Learned estimates of DFT results for materials that may not exist (not calculations)

crystal; symmetry; system; functional; remark; result
ZrO₂ with a crystalline PtRe overlayer; -; -; ML-r²SCAN; "a learned potential made the glass; this method failed a lab check"; effective work function 4.67 eV
In0.375Al0.625As0.5P0.5/GaAs0.625Sb0.375 on InP(110); -; -; ML-HSE06 with spin–orbit coupling; this method failed a lab check; electron barrier from the first layer into the second -0.37 eV
Ca3Co4As13; C2/m; -; ML-r²SCAN; -; bulk modulus 87 GPa
cubic C(111) covered by tetragonal TiAl(110), coincidence cell 4; -; -; ML-r2SCAN+rVV10 with HSE06 band edges; this method failed a lab check; electron barrier 4.19 eV
Sr₃Li₃ScAl₂Sb₆ (001); P2₁; -; ML-r²SCAN; -; surface energy 0.54 J/m2
YNi₂BP₂O₁₀; P2₁/m; (Y_Ni + Ni_Y) defect complex, charge: 0; ML-r2SCAN+U; -; energy to exchange two nearby atoms 2.18 eV
Ni₂Sn₂O₄(O₂); C2; -; ML-r²SCAN; -; electronic permittivity by r2SCAN 4.64
K3Sr2NpS6; C2/m; -; ML-r2SCAN+rVV10; -; formation energy -1.90 eV/atom
orthorhombic HoAlO₃; -; -; ML-r2SCAN, quasi-harmonic to first order; -; mean linear thermal expansion at 300 K by r2SCAN 6.7 10⁻⁶/K
CaNbFeCO7; Pc; -; ML-r²SCAN; -; mean electron effective mass 13.7 m_e
rhombohedral LaAlO₃(01-12)/cubic ZrO₂(111); -; -; ML-r2SCAN+rVV10 with HSE06 band edges; -; valence offset (film less substrate) 1.06 eV
largely disordered CrLu on amorphous HfO2; -; -; ML-r²SCAN; "a learned potential made the glass; this method failed a lab check"; effective work function 3.39 eV
CdCaTe₂; I-42d; bismuth atom occupying a tellurium lattice site (BiTe); an ML model of the study of a defect (r2SCAN+rVV10, against HSE06's band edges, with one trapped carrier's self-interaction removed); further charges may be stable; defect's formation energy in mid-gap, under the growth that favours it 1.50 eV
TlLuSe2; R-3m; (0001) surface, from the bulk band edges; ML-r2SCAN+rVV10; -; ionization energy 3.52 eV
Ca8La4Y3InGa8O32; Pmc21; temperature: 300; ML-r²SCAN; -; mean lattice thermal conductivity with one isotope of each element at 300 K by the Boltzmann equation in r2SCAN 2.94 W/(m K)
CaTi₂P₄N₁₀; P6₃/mmc; -; ML-r²SCAN; -; predicted band gap 0.71 eV
Zn₃Cd₃Te₄Se₂; P-1; -; ML-r²SCAN; without LO-TO splitting; highest zone-center phonon frequency 205 cm-1
Er₂Se₂S; C2/m; ruthenium interstitial (Ruᵢ); an ML model of the study of a defect (r2SCAN, against HSE06's band edges); further charges may be stable; defect's formation energy in mid-gap, under the growth that favours it 1.96 eV
Zr₂NbGe (110); Cmcm; -; ML-r²SCAN; -; work function 3.64 eV
Li₂ScInCl₆; R-3; -; ML-r2SCAN+rVV10; -; shear modulus 10.9 GPa
P-3m1 BaMg2P2(0001) on F-43m CdTe(110); -; -; ML-r2SCAN+rVV10; this method failed a lab check; work of separation 0.50 J/m²
Li on a 3C-SiC(100) substrate; -; -; ML-r2SCAN with HSE06 band edges; this method failed a lab check; electron barrier 0.42 eV
Ca₄BeZn₃S₈; P3m1; -; ML-r²SCAN; -; mean electron effective mass 0.40 m_e
Au; Fm-3m; dilute Sn solute; ML-r²SCAN; -; heat of solution from its element 0.10 eV